Estimated by a model fitted to DFT

Dy(0001) (P6_3/mmc) covered by CoGe2(110) (Cmce) by surrogate r2SCAN+rVV10 -> work of interfacial separation 3.42 J/m²
PdCoO2(01-12) (R-3m) covered by Pt6Si5(001) (P2_1/m) by surrogate r2SCAN+rVV10 -> work of interfacial separation 2.81 J/m²
SrMnO3(110) (Pm-3m) covered by Ga2AsP(100) (P-4m2) [zincblende (110)] by surrogate r2SCAN+rVV10 -> work of interfacial separation 1.46 J/m²
Fm-3m DyH2(110) on Ama2 Sr2SnS4(010) by surrogate r2SCAN+rVV10 (remark: this method failed a lab check: work of separation) -> work of interfacial separation 0.9 J/m²
Mo(100) (Im-3m) covered by LuS(100) (Fm-3m) by surrogate r2SCAN+rVV10 -> work of interfacial separation 2.45 J/m²
PtCoO2(01-12) (R-3m) covered by NbAs(103) (I4_1md) by surrogate r2SCAN+rVV10 -> work of interfacial separation 1.65 J/m²
Al2O3(0001) (R-3c) covered by Ni3Si(111) (Pm-3m) by surrogate r2SCAN+rVV10 (remark: this method failed a lab check: work of separation) -> work of interfacial separation 1.31 J/m²
Hf5Al3N(10-10) (P6_3/mcm) covered by Pd7Se2(001) (P2_1/c) by surrogate r2SCAN+rVV10 -> work of interfacial separation 3.94 J/m²
Li3TaO4(001) (C2/c) covered by LaCuOSe(100) (P4/nmm) by surrogate r2SCAN+rVV10 -> work of interfacial separation 0.8 J/m²
AgCu2PS4(010) (Pmn2_1) covered by Ir2P(100) (Fm-3m) by surrogate r2SCAN+rVV10 (remark: this method failed a lab check: work of separation) -> work of interfacial separation 1.98 J/m²
CsAgO(101) (I4/m) covered by NiSb(10-10) (P6_3/mmc) by surrogate r2SCAN+rVV10 (remark: this method failed a lab check: work of separation) -> work of interfacial separation 0.42 J/m²
Ni3Sn4(001) (C2/m) covered by LaS(100) (Fm-3m) by surrogate r2SCAN+rVV10 -> work of interfacial separation 1.71 J/m²
HfSiS(001) (P4/nmm) covered by YB4(001) (P4/mbm) by surrogate r2SCAN+rVV10 -> work of interfacial separation 1.51 J/m²
I4/mmm Ba2PbO4(001) on R-3m NaYS2(10-14) by surrogate r2SCAN+rVV10 -> work of interfacial separation 0.83 J/m²
SrAg5(11-21) (P6/mmm) covered by ZrMo2(110) (Fd-3m) by surrogate r2SCAN+rVV10 -> work of interfacial separation 2.61 J/m²
Sr2NI(0001) (R-3m) covered by Zr5Al3C(0001) (P6_3/mcm) by surrogate r2SCAN+rVV10 (remark: this method failed a lab check: work of separation) -> work of interfacial separation 0.84 J/m²
PtS(101) (P4_2/mmc) covered by V(110) (Im-3m) by surrogate r2SCAN+rVV10 (remark: this method failed a lab check: work of separation) -> work of interfacial separation 4.02 J/m²
CuGaSe2(101) (I-42d) covered by CoSi(110) (P2_13) by surrogate r2SCAN+rVV10 (remark: this method failed a lab check: work of separation) -> work of interfacial separation 1.4 J/m²
InTaO4(110) (P2/c) covered by Ti5Si3(10-10) (P6_3/mcm) by surrogate r2SCAN+rVV10 (remark: this method failed a lab check: work of separation) -> work of interfacial separation 3.3 J/m²
Ir(111) in contact with α-silicon nitride-type Si3N4(10−10) by surrogate r2SCAN+rVV10 (remark: this method failed its lab check) -> work of separation (WoS) 2.59 J/m²
I4/mmm Pt2Si(112) on P-3m1 PtTe2(0001) by surrogate r2SCAN+rVV10 -> work of interfacial separation 1.18 J/m²
InGaP2(100) (P-4m2) [zincblende (110)] covered by Ba2NF(10-14) (R-3m) by surrogate r2SCAN+rVV10 -> work of interfacial separation 0.95 J/m²
LaPt2(111) (Fd-3m) covered by SrAg5(11-21) (P6/mmm) by surrogate r2SCAN+rVV10 -> work of interfacial separation 2.01 J/m²
I4/mmm HfH2(112) on Fm-3m HfN(100) by surrogate r2SCAN+rVV10 -> work of interfacial separation 2.66 J/m²